Estimates, from a fitted model

Columns: ML-estimated volume per atom [Å³ per atom]; ML-estimated elastic modulus [GPa]; ML-estimated bulk modulus [GPa]
Cd₂La₅Sn | 32.5, 52, 40.7
Rb2DyGaSi4O12 | 15.03, 97, 68
Al₄Br₃CsH₂O₄ | 19.51, 43.5, 26.5
F₄Fe₃H₈N₂O₁₂P₄ | 10.45, 59, 42.3
BBaKO₃ | 15.91, 52, 54
As₀.₈Sb₀.₂S | 24.6, 23.5, 16.3
K₀.₇₁Na₀.₂₉GaSiO₄ | 14.26, 74, 54
Cu0.9Zn0.1Cr2Se4 | 19.89, 71, 79
Cs₄H₈KY | 24.7, 22.6, 13.3
K₂N₈S₉Se₅ | 20.9, 19.2, 14.3
As₂Ba₃Dy₃O₂₇Zn₁₀ | 14.22, 106, 104
BaHfAs2O8 | 15.50, 86, 53
ErTiGe₀.₄₃Cd₀.₅₇ | 21.4, 127, 84
B₆NiO₁₂Rb₂Sr (Fm3̄, cubic) | 12.57, 76, 54
Cs₃HO₁₃W₂Zr | 17.48, 44.9, 39.3
AgAsO2 | 14.91, 43.8, 40.2
AgAsN₄S₅.₉₄Se₀.₀₆O₂F₆ | 17.50, 16.6, 13.8
Cd₀.₉₈Ag₀.₀₂S | 24.9, 46.7, 60
H₁₅I₃N₅Rh | 12.91, 20.4, 14.9
As₂Ba₄Se | 35.9, 46.4, 33.1
Cd₈Se | 22.5, 47.6, 51
IrNi | 12.57, 339, 275
Nd₀.₀₇Y₀.₉₃CrO₃ | 11.02, 259, 200
CoKO₇P₂ | 12.88, 86, 53